the junction between InGaAs (93.75% In) and In₀.₂₅Al₀.₇₅As₀.₄₃₇₅Sb₀.₅₆₂₅ (substrate: InP(110)) was studied in ML-HSE06 with spin–orbit coupling (remark: this method failed a lab check), where its hole barrier from the first layer into the second equals -0.11 eV.

the aluminum nitride (101̄0)–silver(111) interface was studied in ML-r2SCAN+rVV10 (remark: this method failed a lab check), where its work of separation equals 1.50 J/m².

Within ML-r2SCAN+rVV10, Ra₂ZnGa₂Te₃S₃ (space group P1̄) (temperature: 300 K) is found to have an isotopically pure lattice thermal conductivity of 0.91 W/(m K).

Within an ML model of a learned potential, Ti₀.₅₉Si₀.₃₃La₀.₀₈OxNy glass (N/(N+O) = 0.16) is found to have a density of 3.92 g/cm³.